Crystal, Space group, Theory, "Average LTC at 300 K excluding isotope scattering, from r2SCAN Boltzmann transport calculations [W m⁻¹ K⁻¹]"
Li2Se, "Pnma, #62", ML-r2SCAN, 1.6